Approximate values: calculated results with some random noise added.

Question: For Mg migration by the vacancy mechanism in CdTe (F-43m, zinc-blende, on Cd's site, paired with a vacancy of Cd, charge -2), what is the migration barrier (in all three dimensions) in approximate DFT (r2SCAN)? Answer: 1.0 eV.
Here the migration barrier (within the (0 0 1) plane) for Ge migration by the vacancy mechanism in La2O3 (P-3m1, hexagonal, on La's site, paired with a vacancy of La, charge -2) (remark: The lowest form's or the saddle's largest moves, in the smaller cell and then in HSE06, add up to over 0.8 Å, so HSE06's value is less sure) is given by approximate DFT (r2SCAN) as about 2.3 eV.
The approximate DFT (r2SCAN) value of the migration barrier (in all three dimensions) for Ga migration by the vacancy mechanism in ZrN (Fm-3m, rock-salt, on Zr's site, paired with a vacancy of Zr) (remark: The lowest form has the vacancy as far from the guest as the definition allows, so they may repel, and be kept together only by the definition) is about 2.93 eV.
The approximate DFT (r2SCAN) data give the migration barrier (in all three dimensions) for C migration by the interstitial mechanism in MgO (Fm-3m, rock-salt, charge 0, unpaired electrons: 2) as 2.9 eV.
The approximate hybrid DFT (HSE06) migration barrier (within the (1 0 0) plane) for interstitial carbon (Cᵢ) diffusion in monoclinic hafnium oxide (P2₁/c, -2 charge state) is 2.38 eV.
Approximate DFT (r2SCAN) migration barrier (in all three dimensions) for interstitial potassium (Kᵢ) diffusion in ordered zincblende In₀.₅Ga₀.₅As (P-4m2, +1 charge state): about 1.0 eV.
The approximate hybrid DFT (HSE06) number for the migration barrier (along [0 0 1]) of Co migration by the interstitial mechanism in Al2O3 (R-3c, corundum, charge +3) (remark: At the highest saddle the closed shell isn't the lowest electronic state; If the spin changes on the way, to 4 unpaired electrons, the barrier in r2SCAN in the smaller cell could be as low as 4.15 eV; If the spin changes on the way, to 2 unpaired electrons, the barrier in r2SCAN could be as low as 3.87 eV; If the spin changes on the way, to 2 unpaired electrons, the barrier in HSE06 could be as low as 3.60 eV) is 4.25 eV.
For migration of the P_As–Vac_As pair in zincblende boron arsenide (F-43m, -1 charge state, unpaired electrons: 2) (remark: In r2SCAN the search met a form with two or more host atoms on other elements' sites, 4.1 eV under the path's top), the migration barrier (in all three dimensions) at the approximate hybrid DFT (HSE06) level of theory is 6.31 eV.
With approximate DFT (r2SCAN), the migration barrier (along [0 0 1]) for Ag migration by the interstitial mechanism in TiO2 (P42/mnm, rutile, charge +1) is 0.6 eV.
Our approximate DFT (r2SCAN) estimate of the migration barrier (within the (0 0 1) plane) for Hf migration by the vacancy mechanism in Al2O3 (R-3c, corundum, on Al's site, paired with a vacancy of Al, charge -2) is 2.4 eV.
Note on C migration by the interstitial mechanism in ZrSiO4 (I41/amd, zircon-type, charge -2): migration barrier (along [1 0 0]) with approximate hybrid DFT (HSE06) is about 1.41 eV.
Note on interstitial carbon (Cᵢ) diffusion in β-gallium oxide (C2/m, neutral): migration barrier (along [0 1 0]) with approximate hybrid DFT (HSE06) is 1.80 eV.
